# Values estimated by a neural network for possibly hypothetical materials (not simulated directly)

When B2 Ir1 Mn1 (space group Pmn2_1, orthorhombic) is calculated with ML-r2SCAN meta-GGA, the log moment slope with log volume is 1.54.
We ran ML-r2SCAN meta-GGA on Ba2 In1 Ir1 O3 Se3 (space group P2_1/c, monoclinic) and found that its log moment slope with log volume is 0.50.
We ran ML-r2SCAN+U on Ag2MgCrF7 (space group Pm-3m) and found that its log moment slope with log volume is 0.03.
When Ba1 F6 Ru1 (space group R-3, rhombohedral) is calculated with ML-r2SCAN+U, the log moment slope with log volume is 0.04.
When MnRh (space group C2/m) is calculated with ML-r2SCAN meta-GGA, the log moment slope with log volume is 0.67.
We ran ML-r2SCAN meta-GGA on FrEuTiO4 (space group Pbcm) and found that its log moment slope with log volume is 0.08.
We ran ML-r2SCAN+U on Co2 Cs1 O18 P6 (space group C2/m, monoclinic) and found that its log moment slope with log volume is 0.03.
When Ce1 Co1 Li2 O4 (space group I-42m, tetragonal) is calculated with ML-r2SCAN+U, the log moment slope with log volume is 0.07.
When Li3GaCu2As3O18 (space group P-6m2) is calculated with ML-r2SCAN meta-GGA, the log moment slope with log volume is 0.17.
We ran ML-r2SCAN+U on Al1 Ca2 Fe9 O19 (space group P-1, triclinic) and found that its log moment slope with log volume is 0.17.
We ran ML-r2SCAN meta-GGA on Ag1 Ga1 Ir1 Y2 (space group Imm2, orthorhombic) and found that its log moment slope with log volume is 0.91.
We ran ML-r2SCAN meta-GGA on Cu1 Hf1 Zr4 (space group P4/mmm, tetragonal) and found that its log moment slope with log volume is 4.09.
We ran ML-r2SCAN meta-GGA on Ba1 Co1 Ge2 (space group C2/m, monoclinic) and found that its log moment slope with log volume is 1.90.
When BaCu3NbO5 (space group P1) is calculated with ML-r2SCAN meta-GGA, the log moment slope with log volume is 0.15.
We ran ML-r2SCAN meta-GGA on MgV4Rh5 (space group P4/mmm) and found that its log moment slope with log volume is 3.35.
We ran ML-r2SCAN meta-GGA on Au5 Ni9 Sc10 Si6 (space group Cmm2, orthorhombic) and found that its log moment slope with log volume is 1.58.